Within ML-r2SCAN+rVV10, the triclinic Sc$_{6}$NpI$_{10}$(010) surface [#2] is found to have an estimated surface gap of 0.38 eV.
Within ML-r2SCAN+rVV10, the rhombohedral InAlP$_{2}$(11$\bar{2}$0) surface [#160] is found to have an estimated surface gap of 1.57 eV.
Within ML-r2SCAN+rVV10, the trigonal Fr$_{2}$(NH$_{3}$)$_{2}$B$_{12}$H$_{12}$(01$\bar{1}$2) surface [#164] is found to have an estimated surface gap of 5.43 eV.
Within ML-r2SCAN+rVV10, the (100) surface of HgS [Pnma] is found to have an estimated surface gap of 1.32 eV.
the monoclinic TiHfO$_{4}$(010) surface [#8] was studied in ML-r²SCAN, where its estimated surface gap equals 3.07 eV.
Within ML-r²SCAN, the (10-1) surface of La2S3 [C2/c] is found to have an estimated surface gap of 1.93 eV.
the tetragonal iron(III) oxide(100) surface [#114] was studied in ML-r²SCAN, where its estimated surface gap equals 1.72 eV.
Within ML-r²SCAN, the orthorhombic KSbS$_{3}$(010) surface [#38] is found to have an estimated surface gap of 1.61 eV.
Within ML-r2SCAN+rVV10, the tetragonal CaBaCd$_{2}$Se$_{4}$(101) surface [#121] is found to have an estimated surface gap of 1.63 eV.
The (100) surface of Nd2Cr(SO4)2(TeO3)2 [P-1] was studied in ML-r2SCAN+U (remark: 4f levels left out), where its estimated surface gap equals 1.84 eV.
the monoclinic NaGaCr$_{2}$O$_{4}$(001) surface [#11] was studied in ML-r2SCAN+U, where its estimated surface gap equals 1.11 eV.
the monoclinic Ca$_{4}$Si$_{3}$AsP$_{4}$(100) surface [#15] was studied in ML-r2SCAN+rVV10, where its estimated surface gap equals 0.95 eV.
Within ML-r2SCAN+U, the monoclinic Fe$_{2}$(OF)$_{3}$Cl(110) surface [#12] is found to have an estimated surface gap of 1.58 eV.
the cubic In$_{3}$GaAs$_{4}$(210) surface [#215] was studied in ML-r2SCAN+rVV10, where its estimated surface gap equals 0.18 eV.
Within ML-r2SCAN+rVV10, the orthorhombic vanadium(V) oxide(010) surface [#62] is found to have an estimated surface gap of 2.31 eV.
The (110) face of Co$_{3}$NdK$_{19}$P$_{2}$S$_{19}$ [P2$_{1}$/c] was studied in ML-r2SCAN+rVV10 (remark: 4f levels left out), where its estimated surface gap equals 0.64 eV.
Within ML-r²SCAN, the (001) face of monoclinic CdVO$_{2}$(AsO$_{4}$) [#14] is found to have an estimated surface gap of 2.61 eV.
the tetragonal lanthanum oxyorthosilicate(121) surface [#87] was studied in ML-r²SCAN, where its estimated surface gap equals 4.32 eV.
Within ML-r²SCAN, the monoclinic Na$_{3}$TlF$_{6}$(10$\bar{1}$) surface [#14] is found to have an estimated surface gap of 3.56 eV.
Within ML-r2SCAN+rVV10, the cubic Fr$_{2}$HfH$_{6}$(111) surface [#225] is found to have an estimated surface gap of 3.74 eV.
Within ML-r2SCAN+rVV10, the orthorhombic Mg$_{3}$HgSe$_{4}$(011) surface [#31] is found to have an estimated surface gap of 2.00 eV.
the monoclinic Sn$_{2}$Nb$_{2}$O$_{7}$(10$\bar{1}$) surface [#12] was studied in ML-r²SCAN, where its estimated surface gap equals 1.82 eV.
The (10-10) surface of LaCo2P2 [P3221] was studied in ML-r²SCAN, where its estimated surface gap equals 0.23 eV.
the monoclinic Al(BF$_{4}$)$_{2}$(10$\bar{1}$) surface [#15] was studied in ML-r2SCAN+U, where its estimated surface gap equals 4.65 eV.
The (001) surface of Ba6Si3Sn6S22 [P21/m] was studied in ML-r2SCAN+rVV10, where its estimated surface gap equals 1.33 eV.
the monoclinic Ge(ThO$_{3}$)$_{2}$(010) surface [#14] was studied in ML-r²SCAN, where its estimated surface gap equals 4.36 eV.
Within ML-r2SCAN+rVV10, the tetragonal zirconium nitride chloride(001) surface [#129] is found to have an estimated surface gap of 2.30 eV.
Within ML-r2SCAN+rVV10, the orthorhombic Rb$_{2}$PdSe$_{2}$(010) surface [#71] is found to have an estimated surface gap of 0.31 eV.
Within ML-r²SCAN, the monoclinic LiSb$_{3}$O$_{4}$Cl$_{2}$(110) surface [#15] is found to have an estimated surface gap of 3.07 eV.
Within ML-r2SCAN+rVV10, the orthorhombic CsInUTe$_{3}$(010) surface [#63] is found to have an estimated surface gap of 0.53 eV.
Within ML-r²SCAN, the orthorhombic bismuth scandate(100) surface [#62] is found to have an estimated surface gap of 3.00 eV.
The (001) surface of ZnGeO3 [Pmma] was studied in ML-r2SCAN+rVV10, where its estimated surface gap equals 1.93 eV.